ML estimates for real and hypothetical materials:

1. Ba2Ir5B4 (Fmmm): ML-DFT (r2SCAN) ωp,min 2.79 eV
2. tetragonal C2 Gd1 Zr1 (P4/mmm, no. 123): ML-DFT (r2SCAN) ωp,min 4.22 eV